Compound & Symmetry & Case & Method & Remark & Result \\
\hline
W$_{0.59}$Si$_{0.29}$Sn$_{0.12}$ metallic glass & - & - & ML-r2SCAN+rVV10 & a learned potential made the glass & mass density 13.40 g/cm3 \\
CoIn$_2$Se$_4$ & Fd$\bar{3}$m, no. 227 & - & ML-r²SCAN & - & predicted band gap E$_g$ 0.74 eV \\
K$_2$ZrF$_6$ & C2/c, no. 15 & - & ML-r²SCAN & - & CBM effective mass 17.1 m0 \\
Mn & P6$_3$/mmc, no. 194 & single lanthanum impurity atom & ML-r²SCAN & - & solution enthalpy referenced to the pure solute element 1.92 eV \\
LaWO$_5$ & C2/m, no. 12 & - & ML-r²SCAN & - & CBM effective mass 3.6 m0 \\
Li$_3$PO$_4$ & Pmn2$_1$, no. 31 & F substituting for O (FO) & ML-HSE & further charges may be stable & (1-/0) thermodynamic transition level above the valence band edge 5.47 eV \\
GaCrMo2O8 & Cmm2 & (201) surface, from the bulk band edges & ML-r2SCAN+U & - & IP 6.49 eV \\
NbIn5Al & Pmm2 & - & ML-r²SCAN & - & predicted band gap E$_g$ 0.00 eV \\
Zn2TeS & P41212 & - & ML-r2SCAN+rVV10 & - & modulus of rigidity 26.0 GPa \\
Cd$_{16}$Be$_7$SnO$_{24}$ & Pm, no. 6 & - & ML-r²SCAN & - & predicted band gap E$_g$ 0.10 eV \\
SrSnO3/K0.5Na0.5NbO3 on Ba0.5Ca0.5TiO3(001) & - & - & an ML model of a dielectric-dependent hybrid+SOC & this method failed a lab check & conduction band offset E$_c$(K$_{0.5}$Na$_{0.5}$NbO$_3$) − E$_c$(SrSnO$_3$) -0.97 eV \\
Cs3NaAg2P2 & Pm & - & ML-r2SCAN+rVV10 & - & hole effective mass 2.31 m0 \\
Mo3N2 & R-3c & - & ML-r²SCAN & - & modulus of rigidity 139 GPa \\
a-S$_{0.5}$Se$_{0.25}$Si$_{0.16}$Ge$_{0.09}$ & - & - & ML-r2SCAN+D3 & a learned potential made the glass & predicted bandgap without tail states 2.32 eV \\
amorphous Al76Si24 oxynitride with 12% N & - & - & ML-r2SCAN+rVV10 & a learned potential made the glass & formation energy per atom (E$_{form}$) -2.89 eV/atom \\
NaCl-type ThP(100)/tetragonal CaHI(001) contact & - & - & ML-r2SCAN+rVV10 with HSE06 band edges & this method failed a lab check & n-type SBH 0.28 eV \\
a-Zr$_{0.36}$Lu$_{0.31}$Si$_{0.23}$Ba$_{0.1}$O$_{1.75}$ & - & - & ML-r2SCAN with HSE06's shift & a learned potential made the glass; this method failed a lab check & predicted Tauc gap 5.44 eV \\
CdTe & P6$_3$mc, no. 186 & Cr substituting for Cd (CrCd) & ML-r2SCAN+rVV10 with HSE06 band edges & further charges may be stable & (1-/0) thermodynamic transition level above the valence band edge 1.32 eV \\
Zn$_2$Co$_3$O$_8$ & P6$_3$mc, no. 186 & - & ML-r2SCAN+U and HSE06 & - & optical permittivity ε$_{opt}$ 7.17 \\
bilayer of OsOI$_2$ & - & - & ML-r2SCAN+rVV10 & this method failed a lab check & interlayer separation energy 0.296 J m-2 \\
amorphous Sb22Te62As16 & - & - & ML-r2SCAN+rVV10 & a learned potential made the glass & formation energy per atom (E$_{form}$) 0.06 eV/atom \\
film of trigonal Ni$_2$In$_3$(0001) on tetragonal Nb$_3$Si$_2$(110) & - & - & ML-r2SCAN+rVV10 & this method failed a lab check & work of interfacial separation 3.07 J m-2 \\
Mg$_3$In & P6$_3$/mmc, no. 194 & - & ML-r²SCAN & - & enthalpy of formation -0.09 eV/atom \\
film of face-centered cubic Pt(110) on tetragonal SnO(001) & - & - & ML-r2SCAN+rVV10 & this method failed a lab check & work of interfacial separation 2.57 J m-2 \\